None of the values below was calculated or measured; each is a machine-learned estimate of what the named method would yield. Some random noise has been added.

With the ML-estimated r2SCAN functional, the dopant segregation energy for an interstitial Na atom at the buried interface of amorphous La2O3-covered Ge(001) (remark: an idealized interface; a learned potential made the glass) works out to -2.6 eV.
For the Ru adatom directly beside a single Zr atom replacing Mo in monolayer MoS2, ML-estimated HSE06 gives the complex binding energy (sum of the two neutral formation energies minus that of the neutral pair) as about 2.2 eV.
For substitutional Mg on the Ge site at the junction of TaSi2 (CrSi2 type) and Ge(110) (remark: an idealized interface), the segregation energy (energy change on moving the dopant from inside the semiconductor to its most stable interface site) at the ML-estimated r2SCAN level of theory is -1.2 eV.
For the interface between TiN(001) and caesium chloride-type RuSi(110) containing F at a coverage of 1/2 ML (remark: this method has passed no lab check, and failed one on pairs that react), the impurity-modified work of separation expected from ML-estimated r2SCAN+rVV10 is about 0.8 J/m².
The ML-estimated HSE06 data give the pairing energy (isolated neutral defects minus neutral pair, positive if bound) for LaAlO3 with the O vacancy sitting right next to one Cl atom in place of a host O atom as 0.0 eV.
Going by ML-estimated HSE06, the defect-defect binding energy for the Sc_i defect immediately neighbouring Ti at an interstitial site in ZnO (P63mc) (remark: all defects neutral) should be -0.06 eV.
Going by ML-estimated HSE06, the binding energy (separated minus paired, all defects neutral) for Mg at a site normally held by Ge and the Ge monovacancy in adjacent positions in the SiGe, ordered as zinc blende (the real alloy is random) lattice should be about 2.4 eV.
Entry for an interstitial W atom next to Ta at a site normally held by Ge in SiGe (F-43m): ML-estimated HSE06 binding energy (energy released when two neutral defects form a neutral pair) = 1.61 eV.
The ML-estimated r2SCAN value of the work of separation after relaxation for K-ended cubic perovskite-type KMgF3(001) coated with V(110), with Cl at a dose of 8.5e14 cm^-2 at the boundary (remark: not checked against measurements) is about 0.0 J/m².
With the ML-estimated r2SCAN functional, the interface segregation energy (lowest-energy interface site minus semiconductor bulk site) for substitutional B at an interface site in the PtGe2 (CaCl2 type)/Si(110) stack (remark: an idealized interface) works out to -0.67 eV.
What does ML-estimated r2SCAN+rVV10 give for the work of separation (relaxed separated slabs minus the joined interface, per unit area, with the impurity on its preferred side) of an interface holding H at 0.85 monolayer coverage between Cu(001) and ZrO2-ended cubic perovskite-type BaZrO3(001) (remark: this method failed a lab check: a work of adhesion's change between two substrates)? 0.86 J/m2.
With ML-estimated HSE06, the binding energy (cost of moving the two defects far apart, all species neutral) for the nearest-neighbour pair of Sb on the N sublattice and C at an interstitial site in β-Si3N4 is about 1.5 eV.
The table lists the ML-estimated HSE06 neutral-state binding energy for an extra Cu atom between lattice sites and Ta on a host lattice site on neighbouring sites in silicon as 2.6 eV.
We report the ML-estimated HSE06 capture energy (drop in energy on adding one neutral interstitial to the neutral cluster) for the Nb_i defect held at a dopant-vacancy complex of composition GeV in silicon as 3.0 eV.
Property: pairwise binding energy; system: a single H atom replacing Ge and a single Al interstitial side by side in SiGe, ordered as zinc blende (the real alloy is random) (remark: all defects neutral); ML-estimated HSE06 value: 4.6 eV.
With the ML-estimated r2SCAN functional, the relaxed work of separation for the W(110)/Ta-ended TaN(10-12) (tungsten carbide structure) junction incorporating an amount of B equivalent to 1/4 ML (remark: not checked against measurements) works out to 5.3 J/m2.
Note that the ML-estimated r2SCAN+rVV10 relaxed work of adhesion for wurtzite-type ZnO(10-10) coated with Ir(001), with C at an areal density of 11.9 nm^-2 at the boundary (remark: this method failed a lab check: a work of adhesion's change between two substrates) is about 1.6 J/m2.
